Estimated by a model fitted to DFT

- cubic diamond (carbon), gallium-phosphorus pair (Ga_C–P_C): ML-HSE06 hybrid DFT (remark: shallow levels aren't counted) transition level below conduction band (+1/0) 4.71 eV